Rough figures, taken from calculations and perturbed at random.

Result for O (interstitial) at the boundary between the GaP layer and the underlying Si(001) (1.69×10¹⁴ cm⁻²), approximate r2SCAN level, segregation energy relative to bulk silicon: -0.18 eV.
With exchange and correlation described by approximate HSE06, the E_seg (relative to bulk In0.5Al0.5As) for selenium substituted for arsenic or phosphorus at the interface between In0.5Al0.5As and the InP(001) substrate (1.43×10¹⁴ cm⁻²) is about -0.1 eV.
The E_seg (relative to bulk AlAs) that approximate r2SCAN assigns to phosphorus substituted for arsenic at the interface of AlAs grown on GaAs(001) (0.78×10¹⁴ cm⁻²) is 0.00 eV.
In this work, the E_seg (relative to bulk Si0.5Ge0.5) for Cu as an interstitial at the interface of Si0.5Ge0.5 on Si(111) (1.95×10¹⁴ per cm²) (remark: another sort of site lies lower; the alloy is an ordered stand-in) at the approximate HSE06 level is about -0.23 eV.
In approximate r2SCAN, the E_seg (relative to bulk GaN) associated with Cl_i at the In0.25Ga0.75N/GaN(0001) heterointerface (2.85×10¹⁴ cm⁻²) is about -1.22 eV.
What does approximate HSE06 give for the E_seg (relative to bulk GaAs) of Cu_i at the AlAs/GaAs(001) heterointerface (1.56×10¹⁴ cm⁻²)? about -0.09 eV.
Evaluating the E_seg (relative to bulk GaAs) for F as an interstitial at the interface of Al0.5Ga0.5As on GaAs(001) (1.56×10¹⁴ per cm²) with approximate r2SCAN gives -0.83 eV.
Entry for Sc in place of Al, Ga or In at the interface of In0.5Al0.5P on In0.5Ga0.5P(001) (0.78×10¹⁴ per cm²): approximate r2SCAN E_seg (relative to bulk In0.5Al0.5P) = about -0.08 eV.
Method: approximate r2SCAN; property: E_seg (relative to bulk Si0.75Ge0.25); structure: Cl (interstitial) at the boundary between the Si0.75Ge0.25 layer and the underlying Si(110) (0.6×10¹⁴ cm⁻²) (remark: the alloy is an ordered stand-in); value: 0.06 eV.
Q: What is the approximate HSE06 E_seg (relative to bulk In0.5Ga0.5P) for substitutional Sn on the Al, Ga or In site at the In0.5Al0.5P/In0.5Ga0.5P(001) heterointerface (1.55×10¹⁴ cm⁻²)? A: about 0.0 eV.
The approximate HSE06 functional places the E_seg (relative to bulk Si0.5Ge0.5) for F as an interstitial at the interface of Si0.5Ge0.5 on Si(111) (1.95×10¹⁴ per cm²) (remark: the alloy is an ordered stand-in) at about -0.08 eV.
